Machine-learning estimates, not calculations

monoclinic HfO₂ in P2₁/c, #14, copper–beryllium complex (Cu_Hf–Be_Hf)
functional: ML-predicted hybrid DFT (HSE06)
binding energy (positive if they attract) (Be_Hf(-2) + Cu_Hf(-2) → Be_Hf–Cu_Hf(-4)): -0.1 eV

4H-SiC, zinc–lutetium complex (Zn_C–Lu_Si)
functional: ML-estimated hybrid DFT (HSE06)
binding energy (positive if they attract) (Lu_Si(0) + Zn_C(0) → Lu_Si–Zn_C(0)): 1.62 eV